Values estimated by a neural network.

ML-r2SCAN with HSE06 band edges predicts that a Se atom occupying a C lattice site in scandium aluminum carbide (ScAl3C3) (P63/mmc) (at the allowed chemical potentials that minimize its formation energy) (remark: further charges may be stable) has a formation energy with Fermi level in mid gap of 2.26 eV.

ML-r2SCAN with HSE06 band edges gives an Al atom occupying a Be lattice site in beryllium zinc phosphide (BeZnP4) (P212121) (at the allowed chemical potentials that minimize its formation energy) (remark: further charges may be stable) a formation energy with Fermi level in mid gap of 0.41 eV.

an ML model of the study of a defect (r2SCAN+rVV10, against HSE06's band edges) gives a Ca atom occupying an In lattice site in indium phosphide (InP) (F-43m) (remark: further charges may be stable) a defect's formation energy in mid-gap, under the growth that favours it of 1.72 eV.

ML-r2SCAN+rVV10 with HSE06 band edges gives a N atom occupying a S lattice site in tin sulfide (SnS2) (P-3m1) (at the allowed chemical potentials that minimize its formation energy) (remark: further charges may be stable) a formation energy with Fermi level in mid gap of 3.19 eV.

ML-r2SCAN+rVV10 with HSE06 band edges predicts that a Mo-on-Te antisite defect in CdMoTeO6 (P21212) (at the allowed chemical potentials that minimize its formation energy) (remark: further charges may be stable) has a formation energy with Fermi level in mid gap of 1.61 eV.

ML-r2SCAN+rVV10 with HSE06 band edges predicts that Ir on W's site in WMoS4 (R3) (in the growth that favours it most) (remark: further charges may be stable) has a formation energy with Fermi level in mid gap of 2.58 eV.

an ML model of the study of a defect (r2SCAN, against HSE06's band edges) predicts that S on Se's site in ZnSe (P63mc) (remark: further charges may be stable) has a defect's formation energy in mid-gap, under the growth that favours it of 0.07 eV.

ML-r2SCAN with HSE06 band edges gives interstitial Mo in Sb2MoO8 (P1) (in the growth that favours it most) (remark: further charges may be stable) a formation energy with Fermi level in mid gap of -0.63 eV.

ML-r2SCAN with HSE06 band edges gives a Ni atom occupying a Cu lattice site in strontium copper scandium selenide (SrCuScSe3) (P21/m) (at the allowed chemical potentials that minimize its formation energy) (remark: further charges may be stable) a formation energy with Fermi level in mid gap of 0.44 eV.

ML-r2SCAN with HSE06 band edges gives the H interstitial in LiBO2 (I-42d) (at the allowed chemical potentials that minimize its formation energy) (remark: further charges may be stable) a formation energy with Fermi level in mid gap of 3.05 eV.

ML-r2SCAN+rVV10 with HSE06 band edges gives a Sr atom occupying an Ag lattice site in silver beryllium aluminum sulfide (AgBe2AlS4) (I-42m) (at the allowed chemical potentials that minimize its formation energy) (remark: further charges may be stable) a formation energy with Fermi level in mid gap of 2.92 eV.

ML-r2SCAN+rVV10 with HSE06 band edges gives a N atom occupying a Se lattice site in barium selenide (BaSe3) (P-421m) (at the allowed chemical potentials that minimize its formation energy) (remark: further charges may be stable) a formation energy with Fermi level in mid gap of 3.62 eV.

ML-r2SCAN with HSE06 band edges predicts that an O vacancy in BaOS (F-43m) (at the allowed chemical potentials that minimize its formation energy) (remark: further charges may be stable) has a formation energy with Fermi level in mid gap of 0.42 eV.

ML-r2SCAN+rVV10 with HSE06 band edges gives a Cl atom occupying a S lattice site in Bi2Te2S (P-3c1) (at the allowed chemical potentials that minimize its formation energy) (remark: further charges may be stable) a formation energy with Fermi level in mid gap of 0.04 eV.

ML-r2SCAN with HSE06 band edges predicts that a La atom occupying a Sr lattice site in strontium silicide (Sr2Si) (Pnma) (at the allowed chemical potentials that minimize its formation energy) (remark: further charges may be stable) has a formation energy with Fermi level in mid gap of -0.12 eV.

ML-r2SCAN with HSE06 band edges gives F vacancy in CsAsF6 (R-3m) (in the growth that favours it most) (remark: further charges may be stable) a formation energy with Fermi level in mid gap of 0.98 eV.